Neural-network predictions for real and hypothetical materials (not calculations).

- magnesium platinum germanide MgPt$_{2}$Ge$_{2}$ (C2/m): ML-r²SCAN lightness (L*) 76.1
- CaZn$_{2}$Ga$_{2}$ intermetallic (I4/mmm): ML-r²SCAN lightness (L*) 78.4
- Y$_{4}$Ni$_{3}$Ga intermetallic (R$\bar{3}$m): ML-r²SCAN lightness (L*) 70.9
- LaSc2CuPt2 (I41/a): ML-r²SCAN lightness (L*) 76.8
- La$_{4}$NiPt intermetallic (P2$_{1}$/m): ML-r²SCAN lightness (L*) 82.2
- Mo$_{2}$AsNb$_{3}$ (R$\bar{3}$m): ML-r²SCAN lightness (L*) 81.5
- zirconium nickel boride ZrNi$_{5}$B$_{2}$ (C2/m): ML-r²SCAN lightness (L*) 81.6
- Er$_{2}$Ga$_{3}$Fe intermetallic (P4/mmm): ML-r²SCAN lightness (L*) 77.4
- BaCu$_{5}$Y$_{2}$ intermetallic (R$\bar{3}$): ML-r²SCAN lightness (L*) 79.7
- Y$_{4}$Al$_{5}$Fe$_{4}$SiB$_{4}$ (P4$_{2}$/n): ML-r²SCAN lightness (L*) 74.6
- Y$_{2}$CoCuAs$_{2}$O$_{2}$ (P$\bar{4}$2m): ML-r²SCAN lightness (L*) 61.5
- Sc₃Ga₂CuB₂Rh₆ (Cmcm, #63): ML-r²SCAN lightness (L*) 76.5
- Y$_{2}$IrAg intermetallic (P4/mmm): ML-r²SCAN lightness (L*) 70.8
- AlZn$_{11}$U (C2/m): ML-r²SCAN lightness (L*) 85.4
- Hf9InAl2 (P4/mmm): ML-r²SCAN lightness (L*) 81.3
- ZnCo$_{7}$Cu$_{3}$Ni intermetallic (Pc): ML-r²SCAN lightness (L*) 83.6
- Y$_{3}$Nb$_{3}$CoAl$_{2}$ intermetallic (P$\bar{6}$2m): ML-r²SCAN lightness (L*) 78.5
- Ba$_{7}$La$_{8}$Zr$_{14}$Ga$_{7}$ intermetallic (Cmmm): ML-r²SCAN lightness (L*) 79.9
- Ba$_{4}$MgCu$_{2}$AgPd$_{2}$ (P2/m): ML-r²SCAN lightness (L*) 74.5
- Au$_{3}$SiBi$_{2}$ (Cmcm): ML-r2SCAN+rVV10 lightness (L*) 84.8
- YTh31 (Pm-3m): ML-r²SCAN lightness (L*) 89.0
- YNiW$_{4}$ intermetallic (Cmmm): ML-r²SCAN lightness (L*) 80.2
- YV$_{2}$Al$_{4}$ intermetallic (I4/mmm): ML-r²SCAN lightness (L*) 77.0
- calcium indium germanide Ca$_{4}$In$_{3}$Ge (P4/mmm): ML-r²SCAN lightness (L*) 82.4